Note: every value here is a machine-learned estimate of the named method's result; none was calculated or measured. Some random noise has been added.

Modelling the Re(0001)/MoO2(010) (tugarinovite structure) stack with 3.7 H atoms per square nanometre between the layers (remark: this method has passed no lab check, and failed one on pairs that react) with ML-predicted r2SCAN+rVV10, one finds that the separation energy per unit area (after relaxation, impurity kept on the side that minimizes the energy) is about 2.1 J/m².
For a complex of Sc substituting for Zn and substitutional P on the Se site at nearest-neighbour separation in zinc-blende ZnSe, ML-predicted HSE06 gives the association energy (energy released on pairing, with all species neutral) as 3.0 eV.
Method: ML-predicted r2SCAN+rVV10; property: impurity-modified work of separation; structure: TiAl(101)/Hf-ended orthorhombic perovskite-type SrHfO3(101) with Cl at a coverage of 0.15 ML between film and substrate (remark: this method failed a lab check: a work of adhesion's change between two substrates); value: about 0.7 J/m2.
Result for Ir(111) deposited over Si at 5.1 atoms per nm² on rock salt-type KCl(001) (remark: this method failed a lab check: a work of adhesion's change between two substrates), ML-predicted r2SCAN+rVV10 level, relaxed separation energy per unit area: 0.36 J/m2.
System: an interstitial H atom placed at the HfIr3 (relaxed from COD 1522740)-on-Si(111) interface (remark: an idealized interface); functional: ML-predicted r2SCAN; segregation energy (best interface site versus semiconductor bulk, negative values favour pile-up): about -0.9 eV.
Applied to one C atom in an interstitial position at the buried interface of Ti2AlN-covered Si(110) (remark: an idealized interface), ML-predicted r2SCAN gives the segregation energy (final minus initial energy as the dopant leaves the semiconductor interior for the best interface site) as -4.0 eV.
Our ML-predicted r2SCAN estimate of the bulk-to-interface segregation energy for one Cr atom in an interstitial position at the boundary between Si(001) and a film of Pt5Ga3 (remark: an idealized interface) is -1.95 eV.
For a single Bi2Sn2V defect in silicon, the total binding energy (fully separated minus clustered, neutral charge states throughout) at the ML-predicted HSE06 level of theory is 5.0 eV.
The ML-predicted HSE06 prediction for the pair stabilization energy (energy saved by combining two neutral defects into a neutral complex) of one In atom in place of a host Mo atom paired with Pt on the Mo sublattice at nearest-neighbour distance in monolayer MoSe2 is about 1.4 eV.
In the case of the 1NN complex of a vacant Ge site with Nb on the Ge sublattice in SiGe, ordered as zinc blende (the real alloy is random), the pair binding energy (neutral charge states, negative if unbound) from ML-predicted HSE06 is 2.5 eV.
The ML-predicted HSE06 result for the defect-defect binding energy of a defect pair in silicon with Y on the Si sublattice next to one W atom in place of a host Si atom (remark: all defects neutral) is 3.1 eV.
The ML-predicted HSE06 binding energy (separated minus paired, all defects neutral) for a single Cu interstitial and the Sc_i defect side by side in polar orthorhombic HfO2 is 0.36 eV.
[ML-predicted r2SCAN] The dopant segregation energy (best interface site relative to the semiconductor interior, negative if the interface is preferred) for the PtIn2 (relaxed from COD 9009697)/Si(001) interface with the C interstitial (remark: an idealized interface) is -1.77 eV.
According to ML-predicted HSE06, the defect binding energy (pair and separate parts all uncharged, positive means bound) for a pair of adjacent defects in BAs (F-43m) comprising the As monovacancy and the Pt-on-B substitution equals about 4.5 eV.
When the Rh(001)/ThO2(111) (fluorite structure) junction incorporating 3.7e14 C atoms per square centimetre (remark: this method failed a lab check: a work of adhesion's change between two substrates) is treated with ML-predicted r2SCAN+rVV10, the impurity-modified work of separation is 1.2 J/m2.
Going by ML-predicted HSE06, the neutral complex binding energy for a defect pair in SiGe, ordered as zinc blende (the real alloy is random) with the Sb-on-Si substitution next to Zn occupying one Si site should be 0.9 eV.
In this work, the interfacial segregation energy for Cr at an interstitial site at the buried interface of Zr-covered Si(111) (remark: an idealized interface) at the ML-predicted r2SCAN level is -2.4 eV.
